Calculated results with some random noise added

A Cu_Ga substitution paired with substitutional tellurium on the arsenic sublattice in zinc-blende GaAs [F-43m] was studied in approximate HSE06, where its binding energy associated with Cu_Ga(-2) + Te_As(+1) → Cu_Ga–Te_As(-1) equals 0.54 eV.